According to ML-r2SCAN+rVV10, rock-salt LiF (100) deposited on orthorhombic Ca2Sn (100) (remark: this method failed a lab check) has a work of separation of 0.38 J/m². According to ML-r2SCAN+rVV10, Fm-3m BaO(100) on Pnma ZrPtGe(100) (remark: this method failed a lab check) has a work of separation of 2.13 J/m².